Learned estimates of DFT results for real and hypothetical materials (not calculations)

Formula  Symmetry  System  Functional  Remark  Result
La₂Te₂S  R3̄m  interstitial S (Sᵢ), in the growth regime where the defect forms most readily  ML-r²SCAN+rVV10 with HSE06 band edges  further charges may be stable  ΔH_f (E_F = E_VBM + E_g/2) 1.5 eV
amorphous Ni63In33Mg4 oxide  -  -  ML-r²SCAN with HSE06's shift  a learned potential made the glass; this method failed a lab check  predicted Tauc gap energy E_T 2.6 eV
Nb₂CS₂/ML Bi₂Se₃ contact  -  -  ML-r²SCAN+rVV10  -  work of adhesion W_adh for rigid separation 0.3 J/m2
Ti2SnO6  P-31m  N on O's site  an ML model of the study of a defect (r²SCAN, against HSE06's band edges)  further charges may be stable  defect formation energy at mid-gap under the most favorable growth conditions 2.8 eV
MoCaON₂  Pmc2₁  (010) face, from the bulk band edges  ML-r²SCAN  -  IP 5.6 eV
junction between SiGe (Ge fraction 0.9375) and GaAsP (P fraction 0.875) on a (001) InP substrate  -  -  ML-HSE06 with spin–orbit coupling  this method failed a lab check  CBM of the second layer relative to the first layer 0.2 eV
Hf₅Ir₆Zn intermetallic  P3̄m1  (101̄2) face  an ML model of the study of adsorption in HSE06 (starting from r²SCAN's structures)  -  ΔE_ads(HCOO) at the HSE06 level -3.0 eV
cubic CoSi(110) contact on orthorhombic BeSiN₂(010)  -  -  ML-r²SCAN+rVV10 with HSE06 band edges  this method failed a lab check  n-type SBH 3.3 eV